Surrogate-model predictions for real and hypothetical materials.

## potassium hafnium tin sulfide K2HfSnS4 (#10), (100) face
ML-r2SCAN+rVV10 results
ionization energy: 2.96 eV

## lithium beryllium bromide Li2BeBr4 (#62), (100) face
ML-r2SCAN+rVV10 results
ionization energy: 7.40 eV

## MnF2H3(01-1) (#2)
ML-r2SCAN+rVV10 results
ionization energy: 4.92 eV

## ZnGa2GeP4 (I-42m), (102) surface
ML-r2SCAN results
ionization energy: 5.52 eV

## calcium indium arsenide Ca3InAs3 (#62), (100) face
ML-r2SCAN results
ionization energy: 3.46 eV

## yttrium indium oxide YIn7O12 (#15), (100) face
ML-r2SCAN results
ionization energy: 5.96 eV

## Ba2Sc2(B2O5)(BO3)2(211) (#14)
ML-PBEsol results
ionization energy: 5.48 eV

## potassium gold telluride K3AuTe (#63), (010) face
ML-r2SCAN results
ionization energy: 3.51 eV

## Cs2SiSe3(11-1) (#12)
ML-r2SCAN+rVV10 results
ionization energy: 4.25 eV

## NaLuMgF6 (P4/nbm), (001) surface
ML-r2SCAN+rVV10 results
ionization energy: 7.79 eV

## SnH6S2Br6(0001) (#150)
ML-r2SCAN+rVV10 results
ionization energy: 6.90 eV

## potassium niobium silver selenide K3NbAg4Se6 (#217), (110) face
ML-r2SCAN+rVV10 results
ionization energy: 4.19 eV